All results below come from a machine-learned surrogate that estimates what the named method would give; none is a calculation or measurement. Some random noise has been added.

The pairwise binding energy that surrogate HSE06 assigns to one Zr atom in an interstitial position and Ru substituting for Ge in adjacent positions in the Ge lattice (remark: all defects neutral) is 1.9 eV.
For the defect-defect binding energy of a single Sc interstitial adjacent to the Nb_i defect in SiGe (F-43m) (remark: all defects neutral), surrogate HSE06 yields 1.59 eV.
When germanium containing Ti at a site normally held by Ge and the C interstitial as nearest neighbours (remark: all defects neutral) is treated with surrogate HSE06, the pair binding energy is 2.07 eV.
The binding energy (separated minus paired, all defects neutral) that surrogate HSE06 assigns to the vanadium interstitial paired with Mo substituting for Si at nearest-neighbour distance in Si (Fd-3m) is 2.46 eV.
Note on Cr occupying one Si site and Mn occupying one Si site in adjacent positions in the SiGe, ordered as zinc blende (the real alloy is random) lattice: pair binding strength (energy by which the neutral pair lies below its separate neutral constituents) with surrogate HSE06 is 0.4 eV.
The pair stabilization energy (energy saved by combining two neutral defects into a neutral complex) that surrogate HSE06 assigns to Ge with the Zr interstitial sitting right next to the Ti interstitial is 1.49 eV.
The entry for N at an interstitial site as a nearest neighbour of Se substituting for Ge in SiGe (F-43m) records the surrogate HSE06 pair binding energy (neutral charge states, negative if unbound) as 1.4 eV.
When the Ti_Si substitutional defect with P on the Si sublattice as its nearest neighbour in silicon (remark: all defects neutral) is treated with surrogate HSE06, the binding energy is 1.32 eV.
Surrogate HSE06 predicts the sequential binding energy (energy with which the preformed neutral cluster holds one further neutral interstitial) for the complex formed when an interstitial N atom joins a vacancy decorated with four Al on adjacent substitutional sites in silicon to be 4.9 eV.
Modelling the first-neighbour pair formed by one Cl atom in an interstitial position and an interstitial Na atom in germanium with surrogate HSE06, one finds that the pairing energy (isolated neutral defects minus neutral pair, positive if bound) is 1.0 eV.
Turning to the complex formed when an interstitial B atom joins the Se4V complex in germanium, the surrogate HSE06 trap binding energy (last interstitial only, all species neutral, positive if trapped) amounts to 1.77 eV.
In the case of the dopant-decorated vacancy Al4V in germanium with an extra O atom between lattice sites attached (remark: all defects neutral), the binding energy of the added interstitial from surrogate HSE06 is about 4.61 eV.
The table lists the surrogate HSE06 interstitial detachment energy (cost of moving the added interstitial far from the cluster, all species neutral) for the C interstitial held at a single InV defect in Si as 5.0 eV.
